Compound; Space group; Theory; Largest atomic moment [μB]
Ni2La4Te; I4/mmm; ML-r²SCAN; 0.086
Nb2Ir21B6; Fm-3m; ML-r²SCAN; 0.245
Cu3SnTe4; Imm2; ML-r²SCAN+rVV10; 0.141
V4CAs3; P63/mmc; ML-r²SCAN; 0.62
VPdCuAs2; Pmn21; ML-r²SCAN+rVV10; 1.39
ScFe7Co16Si8; Fm-3m; ML-r²SCAN; 3.06
Gd4Al3Ir2Cd3; P4/mmm; ML-r²SCAN; 7.3
MnTi3Te8; R-3m; ML-r²SCAN+rVV10; 3.57
Sr6MnO8; Fm-3m; ML-r²SCAN; 2.71
Pb3Cu8ZnO8; P2/c; ML-r²SCAN+U; 0.64
Mn3Al7Cu3; Pmmm; ML-r²SCAN; 2.93
MgMnAl2O6; Pnma; ML-HSE06; 2.59
Sr3Mg2RuO3; P4/nmm; ML-r²SCAN+rVV10; 0.59
NbMnB2; Pmmn; ML-r²SCAN; 2.33
NaMn3S6; P-3m1; ML-r²SCAN+rVV10; 3.50
Pb16MnHf15O48; P1; ML-r²SCAN; 3.9
ZnGa2V2C3; P63/mmc; ML-r²SCAN; 0.44
Sc2Ru3Zn3; P21/m; ML-r²SCAN; 0.57
Li3Cr2(AsO4)3; Ia-3d; ML-r²SCAN+U+rVV10; 2.42
La3Ta12P2Ir2Rh11; R-3; ML-r²SCAN; 0.149
SrCu4In4Zn4; I4/mmm; ML-r²SCAN; 0.163
Zn2Cu9Tc5Se5O16; C2; ML-r²SCAN+U; 1.61
Co(SON)2; C2/m; ML-r²SCAN; 2.53
Ta3Co; Pm-3n; ML-r²SCAN; 1.13